Approximate values: calculated results with some random noise added.

Estimated binding energy (positive if they attract) (between neutral defects) for the lanthanum–strontium complex (La_Hf–Sr_Hf) in HfO2 (hafnium oxide) (Pca2_1) (remark: the host may rearrange around La_Hf–Sr_Hf(0)) (approximate HSE): about 0.35 eV.
Entry for the carbon–silicon complex (C_As–Si_In) in CuAu-I ordered In0.5Ga0.5As (P-4m2, ordered alloy phase) (remark: C_As–Si_In(0) can rearrange into a lower defect): approximate HSE binding energy (positive if they attract) (between neutral defects) = 0.81 eV.
If approximate HSE is used for the beryllium–hydrogen complex (Be_C–H_i) in cubic diamond (carbon), the resulting binding energy (positive if they attract) (between neutral defects) is 4.5 eV.
With approximate HSE, the binding energy (positive if they attract) (between neutral defects) for Mg on Zr's site next to N on O's site in monoclinic ZrO2 (P21/c) is about 2.91 eV.
Turning to the fluorine–rhenium complex (F_S–Re_Mo) in 2H-molybdenum disulfide (remark: the donor level of Re_Mo is probably too deep), the approximate HSE binding energy (positive if they attract) (between neutral defects) amounts to about 0.2 eV.
According to approximate HSE, the binding energy (positive if they attract) (between neutral defects) for the beryllium–carbon complex (Be_C–C_i) in C (carbon) (Fd-3m) (remark: Be_C–C_i(0) has rearranged away from the named sites) equals about 6.67 eV.
[approximate HSE] The binding energy (positive if they attract) (between neutral defects) for the aluminum–germanium complex (Al_C–Ge_C) in cubic diamond (carbon) is -0.21 eV.
This section concerns the sulfur–fluorine complex (S_O–F_i) in m-hafnium oxide (remark: S_O–F_i can rearrange into a lower defect; the host may rearrange around F_i(0); F_i can rearrange into a lower defect), whose binding energy (positive if they attract) (between neutral defects) in approximate HSE is 1.08 eV.
Note that the approximate HSE binding energy (positive if they attract) (between neutral defects) for the lanthanum–magnesium complex (La_Al–Mg_Al) in corundum (alumina) is 0.83 eV.
Turning to the sulfur–tin complex (S_O–Sn_Si) in alpha-quartz silica, the approximate HSE binding energy (positive if they attract) (between neutral defects) amounts to about 0.8 eV.
The approximate HSE value of the binding energy (positive if they attract) (between neutral defects) for an oxygen divacancy (Va_O–Va_O) in ordered Hf0.5Zr0.5O2 (Pc, ordered alloy phase) is about 0.0 eV.
